# Approximate values from a learned model for known or invented materials

compound & symmetry & case & functional & remark & result \\
\hline
crystalline Ti3WN4 on amorphous HfO2 & - & - & ML-DFT (r2SCAN) & a learned potential made the glass & W$_{sep}$ (unrelaxed) 2.03 J/m2 \\
Hf$_7$Ir$_2$B$_{10}$ & Cmmm & - & ML-DFT (r2SCAN) & - & estimated VBM–CBM gap 0.00 eV \\
AgGaAl$_{14}$ & Amm2 & - & ML-DFT (r2SCAN) & - & room-temperature resistivity 5.8 uOhm cm \\
Si$_2$N$_2$O (110) with a SiS$_2$ (110) overlayer & - & - & ML-r2SCAN+rVV10 & this method failed a lab check & interfacial work of separation 0.36 J/m2 \\
MgGa$_2$SiO$_6$ & P2$_1$/c & neutral vacant oxygen site, O-rich regime & ML-DFT (r2SCAN) & - & ΔE$_f$ 4.99 eV \\
glassy Hf$_{31.6}$Ba$_{9.4}$O$_{31.9}$N$_{27.1}$ & - & - & ML-r2SCAN+rVV10 & a learned potential made the glass & modulus of elasticity in tension 107 GPa \\
SrLi$_2$Ti$_2$Ge$_3$O$_{12}$ & P3m1 & Sr_Ge + Ge_Sr antisite pair, charge: 0 & ML-r2SCAN+U & - & formation energy of a close antisite pair 4.24 eV \\
Ta$_2$Se & P4/nmm & - & ML-vdW-DF3-opt2 & - & formation energy -0.47 eV atom⁻¹ \\